Properties predicted by machine learning (not first-principles results):

Al₃B₈ in No. 191, B interstitial migration, path: the easiest | ML-r2SCAN on a learned potential's paths | diffusion barrier: 0.7 eV
Zn₃LiPN₄ in No. 215, Zn vacancy diffusion, ion charge: 1, path: the easiest | ML-r2SCAN on a learned potential's paths | diffusion barrier: 0.9 eV
Mo₅P₄ in No. 87, Mo interstitial migration, path: the easiest | ML-r2SCAN on a learned potential's paths | diffusion barrier: 0.8 eV
Sn₉Sb₂P₄O₁₂ in No. 43, O vacancy diffusion, ion charge: -2, path: the easiest | ML-r2SCAN on a learned potential's paths | diffusion barrier: 0.9 eV
InScP2 in P-4m2, Sc migration by the interstitial mechanism, charge: 3, path: the easiest | ML-r2SCAN on a learned potential's paths | diffusion barrier: 1.2 eV
ordered Zn₀.₅Cd₀.₅Te in No. 115, Te interstitial migration, path: the easiest | ML-HSE06 on a learned potential's paths | diffusion barrier: 0.2 eV
AlBi₃O₆ in No. 148, O vacancy diffusion, ion charge: -2, path: the easiest | ML-r2SCAN on a learned potential's paths | diffusion barrier: 0.7 eV
MoCa₃N₄ in No. 62, Ca interstitial migration, ion charge: 3, path: the easiest | ML-r2SCAN on a learned potential's paths | diffusion barrier: 0.4 eV
Sc2Mn2O7 in Fd-3m, O migration by the vacancy mechanism, charge: -2, path: the easiest | ML-r2SCAN+U on a learned potential's paths | diffusion barrier: 0.8 eV
ZnSnP2 in I-42d, Zn migration by the vacancy mechanism, charge: 2, path: the easiest | ML-HSE06 on a learned potential's paths | diffusion barrier: 1.8 eV
AlTa₃C₂ MAX phase, Al vacancy diffusion, path: the easiest | ML-r2SCAN on a learned potential's paths | diffusion barrier: 0.7 eV
LuYLi₂O₄ in No. 14, Lu vacancy diffusion, ion charge: 2, path: the easiest | ML-r2SCAN on a learned potential's paths | diffusion barrier: 2.4 eV